Cu₃Ni₆GePd₂O₁₅ [Cc, #9] / ML-r2SCAN+U / predicted band gap 0.4 eV
Cr(PO4)F [P-1] / ML-r2SCAN+U / shear modulus 44 GPa
W3Sn2 [R-3m], W and Sn on each other's sites, charge: 0 / ML-r²SCAN / energy to exchange two nearby atoms 2.7 eV
Li-La-Tl compound LiLaTl [Cm, #8] / ML-r²SCAN / plasma frequency 2.1 eV
Nb-V-Fe compound Nb₂VFe₃ [R-3m, #166] / ML-r²SCAN / plasma frequency 2.9 eV
Al₀.₄₃₇₅In₀.₅₆₂₅P/GaP₀.₄₃₇₅As₀.₅₆₂₅ heterojunction grown on GaAs₀.₅P₀.₅(001) / ML-HSE06 with spin–orbit coupling (remark: this method failed a lab check) / electron barrier from the first layer into the second 0.3 eV
LuBiGa₂Mo₂O₁₂ [P6₃mc, #186] / ML-r2SCAN+U / hole mass 2.0 m_e
RuPtP (ruthenium platinum phosphide) [Cmcm, #63] / ML-r²SCAN / predicted band gap 0.0 eV
R-3m B6P(0001) on P41212 SiO2(001) / ML-r2SCAN+rVV10 with HSE06 band edges / valence offset (film less substrate) 2.7 eV
Ti₃CS₃ [P2₁/m, #11] / ML-r²SCAN / energy of formation -1.4 eV per atom
Be(0001) on Ta3N5(110) (pseudobrookite structure) / ML-r2SCAN+rVV10 (remark: this method failed a lab check) / work of separation 1.6 J/m²
Li2Be17S18 [P-421m], temperature: 300 / ML-r²SCAN / mean lattice thermal conductivity with one isotope of each element at 300 K by the Boltzmann equation in r2SCAN 38 W/(m K)
HfLu deposited on amorphous HfO₂ / ML-r²SCAN (remark: a learned potential made the glass) / unrelaxed work of separation 3.9 J/m²
CsAsF4 [Pnma], Cs migration by the vacancy mechanism, charge: 1, path: the easiest / ML-HSE06 on a learned potential's paths / migration barrier 0.3 eV
Zr2Pd on GaAs(110) / ML-r²SCAN / interface energy -0.2 J/m²
Al [Fm-3m], dilute Ga solute / ML-r²SCAN / heat of solution from its element 0.3 eV